amorphous 28.6Al₂O₃–49.6HfO₂–21.8B₂O₃ (mol%)
functional: ML-r2SCAN+rVV10
remark: a learned potential made the glass
elastic modulus: 122 GPa